{"compound": "triclinic GaP2S2NCl14", "space_group": "P-1", "method": "ML-r2SCAN+rVV10", "ΔE to next CB [eV]": 0.01}
{"compound": "monoclinic MoLaO4Br", "space_group": "C2/m", "method": "ML-r2SCAN with spin–orbit coupling", "hole-band spin splitting [meV]": 0.00}
{"compound": "La3Zn2Ge", "space_group": "P-3m1", "method": "ML-r²SCAN", "ρ0λ along the best axis [×10⁻¹⁶ Ω m²]": 19.8}
{"compound": "amorphous W0.73Zn0.17Al0.1OxNy (N/(N+O) = 0.32)", "method": "ML-r2SCAN+rVV10", "remark": "a learned potential made the glass", "avg. bond length [Å]": 1.938}